These calculated values have been blurred a little, so none is exact

[approximate HSE06] β-Ga2O3 [C2/m, No. 12], Ge_Ga-In_Ga complex: binding energy (positive if they attract) (Ge_Ga(+1) + In_Ga(0) → Ge_Ga–In_Ga(+1)) = 0.49 eV
[approximate HSE06] monoclinic HfO2 [P21/c], Zr on Hf's site next to a vacancy of O: binding energy (positive if they attract) (Zr_Hf(0) + v_O(-1) → Zr_Hf–v_O(-1)) = 0.55 eV
[approximate HSE06] 4H-SiC, Ga_Si-Si_C complex (remark: Ga_Si–Si_C(+1) can rearrange into a lower defect; Ga_Si–Si_C can rearrange into a lower defect): binding energy (positive if they attract) (Ga_Si(0) + Si_C(+1) → Ga_Si–Si_C(+1)) = 1.5 eV